# Estimates from a network trained on simulations for known or invented materials

When PbCuGe2O6 in #61 is calculated with ML-HSE, the predicted band gap is 3.77 eV.